Compound, Space group, Case, Theory, Formation energy [eV]
B1 In2, P6/mmm, "neutral In vacancy defect, In-rich", ML-r2SCAN, 0.09
Sn2Pb3O2, P-31c, "neutral Pb vacancy, Pb-rich", ML-r2SCAN, 1.08
O7 Sr3 Y2, Cmc21, "neutral O vacancy defect, O-rich", ML-r2SCAN+U, 0.71
Zr3Ga5, Cmcm, "neutral Ga vacancy, Ga-rich", ML-r2SCAN, 1.62
Au2 Co3 La8, C2/m, "neutral La vacancy defect, La-rich", ML-r2SCAN, 1.57
S7 Zn5, C2/m, "neutral Zn vacancy defect, Zn-rich", ML-r2SCAN+rVV10, 2.74
HfPtAl, Pnma, "neutral Pt vacancy, Pt-rich", ML-r2SCAN, 3.81
Sc4PdC2, Cmcm, "neutral Sc vacancy, Sc-rich", ML-r2SCAN, 3.59
Hf4C3N, R-3m, "neutral C vacancy, C-rich", ML-r2SCAN, 2.10
Ba5 Nb4 O15, P-3c1, "neutral O vacancy defect, O-rich", ML-HSE06, 5.82
Pd4 Pt4 Sc1 Ti3, P-43m, "neutral Ti vacancy defect, Ti-rich", ML-r2SCAN, 2.51
Li4 O12 Ta1 V3, R3, "neutral O vacancy defect, O-rich", ML-r2SCAN, 3.80
C4 Ni1 Sc3, Immm, "neutral Sc vacancy defect, Sc-rich", ML-r2SCAN, 4.24
Cu7 O24 V8, P2, "neutral O vacancy defect, O-rich", ML-r2SCAN, 2.69
Ca2MgMoO6, R3, "neutral Mg vacancy, Mg-rich", ML-r2SCAN, 9.02
CaNi5, F-43m, "neutral Ni vacancy, Ni-rich", ML-r2SCAN, 0.68